At the ML-r2SCAN+rVV10 level, potassium terbium sulfide (KTbS₂) in R3̄m, No. 166 shows a C12 of 26 GPa.